Surrogate-model predictions

Crystal	Space group	Case	Method	Remark	Trap level Et − Ev (2+/1+) [eV]
polar orthorhombic HfO₂	Pca2₁	indium-vacancy pair (In_Hf–V_O)	ML-estimated hybrid DFT (HSE06)	shallow levels aren't counted	0.34